## tetragonal AlInP2(100) [zincblende (110)] covered by hexagonal BN(0001)
ML-r²SCAN+rVV10 results
remark: this method failed a lab check
ideal work of separation (W_sep): 0.25 J m⁻²

## P-421m BaTe3(101) on P63/mmc Ti(0001)
ML-r²SCAN+rVV10 results
remark: this method failed a lab check
ideal work of separation (W_sep): 2.90 J m⁻²

## cubic CdSe(110) covered by cubic KBr(100)
ML-r²SCAN+rVV10 results
remark: this method failed a lab check
ideal work of separation (W_sep): 0.24 J m⁻²

## tetragonal CdZnTe2(100) [zincblende (110)] covered by L12 Ni3Si(110)
ML-r²SCAN+rVV10 results
remark: this method failed a lab check
ideal work of separation (W_sep): 2.13 J m⁻²

## cubic Ag3PO4(110) covered by fcc Au(110)
ML-r²SCAN+rVV10 results
remark: this method failed a lab check
ideal work of separation (W_sep): 1.42 J m⁻²

## P-421m BaTe3(001) on I4/mmm Ba2ZnN2(001)
ML-r²SCAN+rVV10 results
remark: this method failed a lab check
ideal work of separation (W_sep): 0.77 J m⁻²

## rock-salt MgO(100) covered by hexagonal Hf(0001), lattice match 2
ML-r²SCAN+rVV10 results
remark: this method failed a lab check
ideal work of separation (W_sep): 1.05 J m⁻²

## Fm-3m SrCl2(111) on Fm-3m LaP(100)
ML-r²SCAN+rVV10 results
remark: this method failed a lab check
ideal work of separation (W_sep): 0.40 J m⁻²